Estimated by a model fitted to DFT

Calculations on P63/mmc Pr(0001) on P4/mmm FePd(101) with ML-estimated r²SCAN+rVV10 yield an interfacial work of separation of 2.89 J/m².
Calculations on NbAs(001)/Mo(110) with ML-estimated r²SCAN+rVV10 yield an interfacial work of separation of 4.94 J/m².
With ML-estimated r²SCAN+rVV10, we obtain for P63/mmc Dy(10-10) on Fm-3m KI(100) (remark: this method failed a lab check: work of separation) an interfacial work of separation of 0.35 J/m².
With ML-estimated r²SCAN+rVV10, we obtain for Ca(110)/ZnSnP2(110) (remark: this method failed a lab check: work of separation) an interfacial work of separation of 2.41 J/m².
Calculations on CdAs2(100)/Si2N2O(110) with ML-estimated r²SCAN+rVV10 yield an interfacial work of separation of 1.05 J/m².
Calculations on MgSb2O6(100)/Si2N2O(010) with ML-estimated r²SCAN+rVV10 yield an interfacial work of separation of 3.18 J/m².
With ML-estimated r²SCAN+rVV10, we obtain for IrO2(100)/LaCuO3(01-12) an interfacial work of separation of 2.43 J/m².
With ML-estimated r²SCAN+rVV10, we obtain for TmMg(100)/BaAg5(11-21) an interfacial work of separation of 2.18 J/m².
With ML-estimated r²SCAN+rVV10, we obtain for Cu(111)/TaSb2(20-1) an interfacial work of separation of 2.15 J/m².
Calculations on Pnma CoB(001) on Fm-3m Na2Te(111) with ML-estimated r²SCAN+rVV10 (remark: this method failed a lab check: work of separation) yield an interfacial work of separation of 0.84 J/m².
With ML-estimated r²SCAN+rVV10, we obtain for Li3P(0001)/LuTaO4(010) an interfacial work of separation of 0.62 J/m².
With ML-estimated r²SCAN+rVV10, we obtain for LuRh2(100)/BaSe(100) (remark: this method failed a lab check: work of separation) an interfacial work of separation of 1.22 J/m².
Calculations on hexagonal C(0001)/ThTe(111) with ML-estimated r²SCAN+rVV10 yield an interfacial work of separation of 1.2 J/m².
With ML-estimated r²SCAN+rVV10, we obtain for Fd-3m MgCu2(100) on Pnma MoGe2(101) an interfacial work of separation of 2.6 J/m².
With ML-estimated r²SCAN+rVV10, we obtain for CoAl(110)/NdPt2(100) an interfacial work of separation of 3.23 J/m².
Calculations on Ir(111)/BaCu2O2(100) with ML-estimated r²SCAN+rVV10 (remark: this method failed a lab check: work of separation) yield an interfacial work of separation of 1.67 J/m².
Calculations on tetragonal YSi2(001)/TiGe2(111) with ML-estimated r²SCAN+rVV10 yield an interfacial work of separation of 1.87 J/m².
With ML-estimated r²SCAN+rVV10, we obtain for Al(111)/ZrTe(10-11) an interfacial work of separation of 2.11 J/m².
With ML-estimated r²SCAN+rVV10, we obtain for Re(0001)/SiO2(101) [P41212] (remark: this method failed a lab check: work of separation) an interfacial work of separation of 2.62 J/m².
Calculations on W2B(101)/Pt(111) with ML-estimated r²SCAN+rVV10 yield an interfacial work of separation of 5.33 J/m².
With ML-estimated r²SCAN+rVV10, we obtain for Pt3Sn(111) on B-ended MoB2(0001) (rhombohedral MoB2 structure) (remark: this method has passed no lab check, and failed one on pairs that react) an interfacial work of separation of 2.65 J/m².
With ML-estimated r²SCAN+rVV10, we obtain for Zr3Te(110)/SrZnO2(001) (remark: this method failed a lab check: work of separation) an interfacial work of separation of 3.04 J/m².
With ML-estimated r²SCAN+rVV10, we obtain for P6/mmm LaZn5(11-21) on P-1 Ca2V2O7(001) (remark: this method failed a lab check: work of separation) an interfacial work of separation of 1.28 J/m².
Calculations on ZrRh3(111)/Ho(0001) with ML-estimated r²SCAN+rVV10 yield an interfacial work of separation of 3.98 J/m².